Machine-learning estimates, not calculations

At the surrogate HSE06 level, the Cl_C–V_C complex [-2] in SiC (4H) shows a diffusion barrier of 3.82 eV.